Approximate values from a learned model for materials that may not exist:

[ML-r2SCAN meta-GGA] non-crystalline aluminum-titanium-iridium-boron (45 at.% Al, 30 at.% Ti, 5 at.% Ir and 20 at.% B) (remark: a learned potential made the glass): formation energy relative to the pure elements = -0.32 eV/atom
[ML-r2SCAN+rVV10] germanium-arsenic-selenium glass (13 at.% Ge, 66 at.% As and 21 at.% Se) (remark: a learned potential made the glass): formation energy relative to the pure elements = 0.05 eV/atom